Please note that all values here are machine-learned estimates of the indicated method's results, not actual calculations or measurements. Some random noise has been added.

ML-r2SCAN+rVV10 predicts the interfacial work of separation (both surfaces relaxed, impurity retained by the one that binds it more strongly) for Al (001) in contact with TaSi₂ (112̄1) (C40 structure) across an interface containing 4.3e14 B atoms per square centimetre (remark: this method has passed no lab check, and failed one on pairs that react) to be 2.39 J/m^2.
Method: ML-r2SCAN+rVV10; property: relaxed adhesion energy (work per area to split the interface, minimized over which surface keeps the impurity); structure: the Cu (111)/MgB₂ (101̄1) (aluminium diboride structure) interface after the addition of 7.4 atoms/nm² of B (remark: this method has passed no lab check, and failed one on pairs that react); value: 2.7 J/m^2.
The entry for TaC (001) (rock salt structure) coated with Sn (100), with 3.7e14 atoms/cm² of N at the boundary (remark: not checked against measurements) records the ML-r2SCAN meta-GGA film-substrate work of separation (including relaxation, with the impurity remaining on the surface where it is more stable) as 0.7 J/m^2.
The short answer is that the ML-r2SCAN meta-GGA relaxed film-substrate work of separation for MoN (101̄0) (δ-MoN structure) coated with Os (0001), with N at a dose of 3.9e14 cm^-2 at the boundary (remark: not checked against measurements) is 1.9 J/m^2.
Our ML-r2SCAN+rVV10 estimate of the relaxed work of separation (impurity left on the energetically preferred surface) for Au (001) in contact with Pd₂Si (0001) (Fe2P structure) across an interface containing Cl at a coverage of 0.77 ML (remark: this method has passed no lab check, and failed one on pairs that react) is 0.5 J/m^2.
The ML-r2SCAN meta-GGA relaxed work of separation (cost per unit area of detaching the film, with the impurity on the more favourable face) for the In (101)/MoC (101̄1) (tungsten carbide structure) interface after the addition of 7.3 atoms of N per square nanometre (remark: not checked against measurements) is 0.9 J/m^2.
We consider the Cu (111)/Sc-terminated ScB₂ (0001) (aluminium diboride structure) interface after the addition of 9.1 B atoms per square nanometre (remark: this method has passed no lab check, and failed one on pairs that react), for which the ML-r2SCAN+rVV10 work of separation is 3.7 J/m^2.
